{"formula": "cadmium indium telluride (CdIn2Te4)", "sg": "I-4, No. 82", "case": "(110) surface plane", "xc": "an ML model of the study of adsorption in HSE06+D4 (starting from r2SCAN's structures)", "ΔE_ads of H (HSE06-D4) [eV]": 0.60}
{"formula": "C2 Si1 Zr4 (113) surface", "sg": "Cmcm, No. 63", "xc": "ML-RPBE", "H adsorption energy (RPBE) [eV]": -1.28}